{"compound": "La8Bi2As3S5", "space_group": "No. 123", "method": "ML-r²SCAN+rVV10", "bulk modulus B [GPa]": 66}
{"compound": "K3Y4Bi2Cl21", "space_group": "No. 25", "method": "ML-r²SCAN+rVV10", "bulk modulus B [GPa]": 17.2}
{"compound": "AlNb2C2", "space_group": "No. 15", "method": "ML-r²SCAN", "bulk modulus B [GPa]": 201}
{"compound": "Sc3Th3C5", "space_group": "C2/m", "method": "ML-r²SCAN", "bulk modulus B [GPa]": 108}
{"compound": "AgYNiMoO6", "space_group": "No. 4", "method": "ML-r²SCAN", "bulk modulus B [GPa]": 151}
{"compound": "Dy2Cd7Ni14O31", "space_group": "P-62c", "method": "ML-r²SCAN", "bulk modulus B [GPa]": 173}
{"compound": "Nd8MnCr7O24", "space_group": "No. 99", "method": "ML-r²SCAN+U", "bulk modulus B [GPa]": 190}
{"compound": "Mg4Sb3Ga2", "space_group": "No. 12", "method": "ML-r²SCAN", "bulk modulus B [GPa]": 43.0}
{"compound": "La3Dy3Ga2Te4", "space_group": "No. 119", "method": "ML-r²SCAN", "bulk modulus B [GPa]": 59}
{"compound": "UB6O12", "space_group": "No. 2", "method": "ML-r²SCAN", "bulk modulus B [GPa]": 28.5}
{"compound": "Mg2Tl6Hg3Cl16", "space_group": "No. 148", "method": "ML-r²SCAN+rVV10", "bulk modulus B [GPa]": 26.9}
{"compound": "Ba2PdCuAl6", "space_group": "No. 166", "method": "ML-r²SCAN", "bulk modulus B [GPa]": 63}
{"compound": "Mg6Ta3ZnPd2", "space_group": "No. 6", "method": "ML-r²SCAN+rVV10", "bulk modulus B [GPa]": 90}
{"compound": "Ba8Bi5Te", "space_group": "No. 82", "method": "ML-r²SCAN+rVV10", "bulk modulus B [GPa]": 28.4}
{"compound": "Mn5Rh6Ga", "space_group": "Immm", "method": "ML-r²SCAN", "bulk modulus B [GPa]": 186}
{"compound": "K6Mg3Zr4Cu9F38", "space_group": "No. 81", "method": "ML-r²SCAN", "bulk modulus B [GPa]": 56}
{"compound": "MnFe(CrO4)2", "space_group": "No. 11", "method": "ML-r²SCAN+U", "bulk modulus B [GPa]": 158}
{"compound": "YbSi2Sn2", "space_group": "No. 164", "method": "ML-r²SCAN", "bulk modulus B [GPa]": 56}
{"compound": "Hg2SiTe2Se", "space_group": "Cmc21", "method": "ML-r²SCAN+rVV10", "bulk modulus B [GPa]": 34.0}
{"compound": "Ho6Sc9Mo4SeS8", "space_group": "P63/mmc", "method": "ML-r²SCAN", "bulk modulus B [GPa]": 99}
{"compound": "ordered Ba2.25Sr0.75AsP", "space_group": "No. 62", "method": "ML-r²SCAN", "bulk modulus B [GPa]": 33.2}
{"compound": "AuNb2", "space_group": "No. 123", "method": "ML-r²SCAN", "bulk modulus B [GPa]": 185}
{"compound": "BaNiRhSb2", "space_group": "P1", "method": "ML-r²SCAN", "bulk modulus B [GPa]": 73}
{"compound": "Pd5Au4Sn", "space_group": "No. 115", "method": "ML-r²SCAN", "bulk modulus B [GPa]": 163}